compound  symmetry  case  method  result
AlCuTeS  I212121, no. 24  (103)-oriented surface  ML-RPBE  RPBE ΔE_ads(*S) -0.10 eV
MnV2Ge  Ama2, no. 40  (110)-oriented surface  ML-RPBE  RPBE ΔE_ads(*H) -0.86 eV